antimony(0001)/ML tin disulfide by ML-r2SCAN+rVV10 with HSE06 band edges (remark: this method failed a lab check) → electron injection barrier 0.21 eV
yttrium tantalate (YTaO4) (space group P2/c) by ML-r2SCAN meta-GGA (remark: without LO-TO splitting) → top zone-centre optical mode 819 cm^-1